| compound | symmetry | functional | static k value |
|---|---|---|---|
| Zr₃Pt₃Bi₄ | I-43d | ML-r2SCAN meta-GGA | 49.0 |
| Ni2MnGeO6 | P1 | ML-PBEsol+U | 15.3 |
| LaIn(PO₄)₂ | I-4m2 | ML-r2SCAN meta-GGA | 11.1 |
| Gd3CrO6 | R-3 | ML-r²SCAN+U and HSE06 | 13.0 |